Machine-learning estimates, not calculations

{"compound": "I4/mmm Rb2HgO2(001) on P4/nmm BaZrN2(001)", "method": "estimated r²SCAN+rVV10", "separation work [J/m2]": 1.13}
{"compound": "cubic MgAu(111)/orthorhombic WTe2(001) junction", "method": "estimated r²SCAN+rVV10", "separation work [J/m2]": 0.74}
{"compound": "Ta-terminated ε-Fe2N-structured Ta2N(0001) covered by Nb(110)", "method": "estimated r²SCAN+rVV10", "remark": "this method has passed no lab check, and failed one on pairs that react", "ideal work of separation (W_sep) [J/m2]": 5.5}
{"compound": "cubic LuRh2(100)/cubic HoS(100) junction", "method": "estimated r²SCAN+rVV10", "separation work [J/m2]": 2.33}
{"compound": "hexagonal LiO(0001)/rhombohedral CrCl3(0001) junction", "method": "estimated r²SCAN+rVV10", "separation work [J/m2]": 0.38}
{"compound": "Pnnm PtGe2(010) on Pmc21 ScAlN2(100) [wurtzite (11-20)]", "method": "estimated r²SCAN+rVV10", "remark": "this method failed a lab check: work of separation", "separation work [J/m2]": 1.57}
{"compound": "Cmcm VB(010) on I4/mcm W5Si3(100)", "method": "estimated r²SCAN+rVV10", "separation work [J/m2]": 3.62}
{"compound": "orthorhombic Nb2B3(010)/orthorhombic SrCaSi(100) junction", "method": "estimated r²SCAN+rVV10", "remark": "this method failed a lab check: work of separation", "separation work [J/m2]": 1.46}
{"compound": "cubic Cu(111)/hexagonal Co(10-10) junction", "method": "estimated r²SCAN+rVV10", "separation work [J/m2]": 3.65}
{"compound": "Mo-terminated A15-structured Mo3Si(001) covered by TiAl(101)", "method": "estimated r²SCAN+rVV10", "remark": "this method has passed no lab check, and failed one on pairs that react", "ideal work of separation (W_sep) [J/m2]": 3.65}
{"compound": "monoclinic TaON(11-1)/tetragonal CdZnTe2(100) [zincblende (110)] junction", "method": "estimated r²SCAN+rVV10", "separation work [J/m2]": 0.42}
{"compound": "cubic Mo3Ge(110)/cubic Al(110) junction", "method": "estimated r²SCAN+rVV10", "separation work [J/m2]": 4.68}
{"compound": "trigonal GeO2(10-10)/rhombohedral Sr3V2O8(0001) junction", "method": "estimated r²SCAN+rVV10", "separation work [J/m2]": 1.78}
{"compound": "tetragonal TiAl(110)/cubic ZrN(100) junction", "method": "estimated r²SCAN+rVV10", "separation work [J/m2]": 2.01}
{"compound": "monoclinic CuAl(001)/orthorhombic RuAl2(001) junction", "method": "estimated r²SCAN+rVV10", "remark": "this method failed a lab check: work of separation", "separation work [J/m2]": 2.78}
{"compound": "hexagonal CdSe(11-20)/cubic PbTe(100) junction", "method": "estimated r²SCAN+rVV10", "separation work [J/m2]": 0.29}
{"compound": "B-terminated rhombohedral MoB2-structured MoB2(0001) covered by Y(0001)", "method": "estimated r²SCAN+rVV10", "remark": "this method has passed no lab check, and failed one on pairs that react", "ideal work of separation (W_sep) [J/m2]": 4.48}
{"compound": "rhombohedral Bi4Se3(0001)/hexagonal Ti2AlN(0001) junction", "method": "estimated r²SCAN+rVV10", "separation work [J/m2]": 3.3}
{"compound": "tetragonal YSi2(001)/cubic MgCu2(110) junction", "method": "estimated r²SCAN+rVV10", "separation work [J/m2]": 2.72}
{"compound": "cubic Ti3AlC(110)/cubic KMgH3(100) junction", "method": "estimated r²SCAN+rVV10", "remark": "this method failed a lab check: work of separation", "separation work [J/m2]": 0.96}
{"compound": "Pm-3m PrMg(110) on Fm-3m Rh(100)", "method": "estimated r²SCAN+rVV10", "separation work [J/m2]": 4.15}
{"compound": "orthorhombic VB(010)/tetragonal FeGa3(001) junction", "method": "estimated r²SCAN+rVV10", "remark": "this method failed a lab check: work of separation", "separation work [J/m2]": 4.03}
{"compound": "tetragonal Ta2Se(001)/tetragonal BaHI(001) junction", "method": "estimated r²SCAN+rVV10", "remark": "this method failed a lab check: work of separation", "separation work [J/m2]": 0.24}
{"compound": "Fm-3m Li2O(111) on P63mc BeO(0001)B", "method": "estimated r²SCAN+rVV10", "separation work [J/m2]": 2.11}
{"compound": "R-3m RbNdSe2(10-14) on Cmc21 Si2N2O(010)", "method": "estimated r²SCAN+rVV10", "separation work [J/m2]": 1.61}
{"compound": "orthorhombic Nb2B3(010)/orthorhombic SrSnO3(001) junction", "method": "estimated r²SCAN+rVV10", "remark": "this method failed a lab check: work of separation", "separation work [J/m2]": 3.17}
{"compound": "monoclinic Ta6S(10-1)/cubic V(110) junction", "method": "estimated r²SCAN+rVV10", "separation work [J/m2]": 4.36}
{"compound": "monoclinic Y2SiO5(11-1)/monoclinic GaTe(20-1) junction", "method": "estimated r²SCAN+rVV10", "separation work [J/m2]": 0.38}
{"compound": "cubic YbHg(110)/rhombohedral LaCuO3(01-12) junction", "method": "estimated r²SCAN+rVV10", "separation work [J/m2]": 5.24}
{"compound": "cubic Ta(100)/tetragonal TiAl3(112) junction", "method": "estimated r²SCAN+rVV10", "separation work [J/m2]": 3.48}
{"compound": "cubic Ta(100)/hexagonal Nb2AlC(10-10) junction", "method": "estimated r²SCAN+rVV10", "separation work [J/m2]": 2.94}
{"compound": "cubic Cu(110)/hexagonal CdS(11-20) junction", "method": "estimated r²SCAN+rVV10", "remark": "this method failed a lab check: work of separation", "separation work [J/m2]": 1.43}